Estimates, from a fitted model

Columns: ML-estimated forbidden gap [eV]; ML-estimated formation enthalpy [eV/atom]; ML-estimated Debye temperature [K]; ML-estimated thermal conductivity [W/(m K)]; ML-estimated static dielectric constant
InGdBa₂S₅ is 2.90 -1.98 250 0.99 15.4
La1.96Gd0.04O2S is 4.54 -3.63 360 5.2 15.8
Sn₂CoC₆N₆ (P3̄) is 3.98 0.27 250 2.85 8.8
Ti₃Pr₂Li₂O₁₀ is 3.48 -3.32 540 1.90 46.9
PbCsNb₃Cl₁₁ is 1.36 -1.57 170 0.88 8.5
BiFeSe₂Cl is 0.88 -0.57 180 1.08 21.9
Ga₂Na₂Sb₃ is 0.70 -0.34 190 1.43 22.8
Sn₃NaK₃S₈ is 2.70 -0.96 200 0.97 9.6
Ba₂.₇Sr₀.₃CaSn₂O₆ is 2.74 -2.57 270 1.28 18.5
NaHg₂AlTe₄ is 1.15 -0.48 130 0.459 17.7
Al₃Cd₄GdO₁₀ is 3.70 -2.52 410 2.47 12.4
Ga₀.₉In₀.₁As is 1.26 -0.39 330 11.9 13.3
AgNdRu₂O₆ is 0.54 -1.67 390 2.23 18.6
SnGe2.76Si0.24Te4 is 0.56 -0.22 190 0.98 76
Sr0.2Ba0.8O is 4.11 -2.89 300 1.41 43.2
InAgMo₂O₈ is 2.76 -1.74 300 1.69 13.6